| compound | symmetry | functional | estimated direct band gap deformation potential ∂Eg,dir/∂ln V [eV] |
|---|---|---|---|
| K2Mn3V2O8(OH)2 | P-6c2 | ML-r2SCAN+U | 3.53 |
| Ba2Te3 | P21/c | ML-r2SCAN+rVV10 | 1.46 |
| CaMgP4W4O20 | P-1 | ML-r2SCAN+U | -0.29 |
| Rb2TlFe2F9 | C2221 | ML-r2SCAN+U | 2.42 |
| NaGeP | P63mc | ML-r²SCAN | -1.28 |
| In5Mo2Se12 | Pmn21 | ML-r2SCAN+U | 0.39 |
| PdC4N2H6Br2 | P21/c | ML-r2SCAN+rVV10 | 1.00 |
| Sr2LaCu3S6 | P-1 | ML-r²SCAN | 0.28 |
| CaCr2AsO10 | P-1 | ML-r²SCAN | 0.27 |
| Nb2Ni3Se8 | Pbam | ML-r²SCAN | 1.08 |
| Zn4MnS5 | P3m1 | ML-r2SCAN+rVV10 | 0.03 |
| Li2Zn5Si5O16 | P2/m | ML-r2SCAN+U | -1.49 |